Surrogate-model predictions

monoclinic HfO2 (P21/c), substitutional Lu on the Hf sublattice next to Si at an O site
functional: estimated HSE06
energy lowering upon pairing, Lu_Hf(-1) + Si_O(+4) → Lu_Hf–Si_O(+3): 1.33 eV

α-Al2O3, Ca on Al's site next to interstitial Co
functional: ML-estimated HSE06
pair binding energy (Ca_Al(-1) + Co_i(0) → Ca_Al–Co_i(-1)): 0.43 eV

diamond-cubic Ge (Fd-3m), O interstitial beside a Li interstitial
functional: estimated HSE06
binding energy for E_F pinned at the valence band's top: 0.38 eV

hexagonal GaN, nearest-neighbor pair of F at a N site and a C_N substitution
functional: surrogate HSE06
binding energy of the neutral pair: 2.5 eV

wurtzite AlN, nearest-neighbor pair of a Cr_i interstitial and a Co atom at an interstitial site
functional: ML-predicted HSE06
neutral binding energy: 0.99 eV

cubic In2O3, first-neighbour pair formed by La occupying one In site and a single Na atom replacing In
functional: surrogate HSE06
binding energy (Fermi level at the conduction band's bottom): 0.12 eV

diamond cubic Si, V_Si-Na_i pair
functional: estimated HSE06
charge-conserving binding energy for v_Si(-2) + Na_i(+1) → v_Si–Na_i(-1): 1.32 eV

β-Ga2O3 (C2/m), Ge_Ga substitutional defect as a nearest neighbour of interstitial Na
functional: ML-HSE06
pair binding energy at total charge +2: -0.37 eV

cubic GaP, extra, interstitial Mn atom beside a Fe_i interstitial
functional: ML-predicted HSE06
fixed-charge binding energy (q = +2): 0.08 eV

zinc-blende GaAs (F-43m), nickel interstitial beside titanium substituting for gallium
functional: ML-HSE06
association energy for Ti_Ga(+1) + Ni_i(0) → Ti_Ga–Ni_i(+1): 0.16 eV

monoclinic ZrO2, Be_Zr substitution beside an Al_Zr substitution
functional: ML-predicted HSE06
binding energy (positive if they attract) (Al_Zr(0) + Be_Zr(+1) → Al_Zr–Be_Zr(+1)): 1.34 eV

HfZrO4 (Pc), V_Hf-Na_i pair, an ordered alloy
functional: ML-HSE06
energy gain upon v_Hf(-1) + Na_i(+1) → v_Hf–Na_i(0): 1.92 eV

sinoite (Si2N2O), complex of P replacing a N atom and a Ta atom occupying a Si site
functional: ML-estimated HSE06
binding energy in the neutral charge state: 0.55 eV

fluorite CaF2, nearest-neighbour pair of one Mn atom in an interstitial position and Li substituting for Ca
functional: ML-estimated HSE06
binding energy (attraction positive) for Li_Ca(-1) + Mn_i(-1) → Li_Ca–Mn_i(-2): -0.04 eV

In0.5Ga0.5As, with In and Ga in alternate (001) planes (the real alloy is mostly random), single Zn atom replacing Ga as a nearest neighbour of Si substituting for Ga
functional: ML-HSE06
binding energy (positive if they attract) (between neutral defects): 0.92 eV

cubic BN, Si substituting for B in the first coordination shell of Ca on the B sublattice
functional: ML-predicted HSE06
binding energy, neutral complex from neutral partners: 5.37 eV